Estimated by a model fitted to DFT

When the (Cr_{i}–Sb_{i}) defect complex in zincblende gallium(III) antimonide is calculated with ML-estimated HSE06, the complex binding energy for (Cr_{i}–Sb_{i})⁰ from Cr_{i}⁰ + Sb_{i}⁰ (> 0 is attractive) is 0.8 eV.

When the (As_{Ti}–Zr_{Ti}) defect complex in rutile titania is calculated with ML-estimated HSE06, the complex binding energy for neutral defects (> 0 is attractive) is 0.02 eV.

When Al on Si's site next to Be on Si's site in HfSiO4 (I41/amd) is calculated with estimated HSE06, the complex binding energy for neutral defects (> 0 is attractive) is 0.98 eV.

We ran ML-HSE06 on Ag on B's site next to Zn on B's site in cubic BAs (F-43m) and found that its complex binding energy for (Ag_{B}–Zn_{B})⁰ from Ag_{B}⁺¹ + Zn_{B}⁻¹ (> 0 is attractive) is 0.49 eV.

When the (Cr_{Si}–Fe_{i}) defect complex in 4H-carborundum is calculated with estimated HSE06, the complex binding energy for (Cr_{Si}–Fe_{i})⁺¹ from Cr_{Si}⁰ + Fe_{i}⁺¹ (> 0 is attractive) is 0.67 eV.

We ran ML-predicted HSE06 on C on O's site next to interstitial Li in cubic Y2O3 (Ia-3) and found that its complex binding energy for (C_{O}–Li_{i})⁺¹ from C_{O}⁰ + Li_{i}⁺¹ (> 0 is attractive) is 0.41 eV.

We ran estimated HSE06 on Y at the Sn position paired with the vanadium interstitial in rutile stannic oxide (P4_2/mnm) and found that its complex binding energy for (Y_{Sn}–vanadium_{i})⁰ from Y_{Sn}⁻¹ + vanadium_{i}⁺¹ (> 0 is attractive) is 0.98 eV.

We ran ML-estimated HSE06 on the (K_{Sn}–C_{i}) defect complex in tetragonal stannous oxide and found that its complex binding energy for Fermi level at the valence band maximum (> 0 is attractive) is 0.89 eV.